Learned estimates of DFT results (not first-principles results)

With ML-DFT (r2SCAN), we obtain for tetragonal Cu4CoV (P4/mcc) (remark: without LO-TO splitting) a highest zone-center phonon of 300 cm⁻¹. Calculations on Cu2WO6 (P1) with ML-DFT (r2SCAN) (remark: without LO-TO splitting) yield a highest zone-center phonon of 925 cm⁻¹. Calculations on rhombohedral Ba2BiNbO6 (R-3) with ML-r2SCANh (remark: without LO-TO splitting) yield a highest zone-center phonon of 768 cm⁻¹. With ML-DFT (r2SCAN), we obtain for rhombohedral ZnAmPS (R3m) (remark: without LO-TO splitting) a highest zone-center phonon of 326 cm⁻¹.